Ac2CdSeI7 (C2/m); ML-r²SCAN+rVV10 shifted to the HSE06 gap; optical birefringence at 589 nm: 0.40
MgSnCaO4 (Imma); ML-r²SCAN+U; phonon contribution to the Helmholtz free energy (T = 600 K): -40 meV atom⁻¹